Predictions of a model fitted to DFT for real and hypothetical materials:

ML-r2SCAN+rVV10 with HSE06 band edges run on P63/mmc BN(0001) on R-3 CrGeTe3(0001) finished: VBM of the film relative to the substrate = -1.62 eV
ML-r2SCAN meta-GGA run on NiFe9Tl2Sb24P [P21/m, #11] finished: ωp = 1.63 eV
ML-r2SCAN meta-GGA run on amorphous SiO2-TiO2 (molar ratio 83:17) (remark: a learned potential made the glass) finished: formation energy per atom = -2.94 eV/atom
ML-HSE06+D3 run on Cd7Ni2OHSe2S6Cl [P21/m, #11] finished: formation energy per atom = -0.74 eV/atom
ML-r2SCAN+U and HSE06 run on Fe3Cd4Ca2Br3O9 [C2/m, #12] finished: electronic part of the relative permittivity (εel) = 4.10
ML-r2SCAN with HSE06 band edges run on PdSn–Si (111) interface, with B segregated at the interface (remark: this method failed a lab check) finished: n-SBH = 0.78 eV
ML-r2SCAN+rVV10 run on Ta (110)/BaMg2P2 (10-11) junction (remark: this method failed a lab check) finished: work of separation = 1.54 J/m²
ML-r2SCAN+rVV10 with HSE06 band edges run on CuZn (110)/ZrO2 (001) (tetragonal zirconia type) interface finished: n-SBH = 1.11 eV
ML-r2SCAN+rVV10 with HSE06 band edges run on monolayer InSe on Rh(111) (remark: this method failed a lab check) finished: n-SBH = 0.52 eV
ML-r2SCAN+rVV10 run on Na3P (10-11)/CsAu (100) junction (remark: this method failed a lab check) finished: work of separation = 0.80 J/m²
ML-r2SCAN meta-GGA run on YAs–AlGaN2 (000-1) interface finished: γ_int = 1.70 J/m²
ML-HSE06 + spin-orbit coupling run on Zn0.0625Cd0.4375Mg0.5Se/Mg0.625Cd0.375Te heterojunction, coherently strained to (001)-oriented CdSe0.625Te0.375 (remark: this method failed a lab check) finished: CBM of the second layer relative to the first layer = 0.77 eV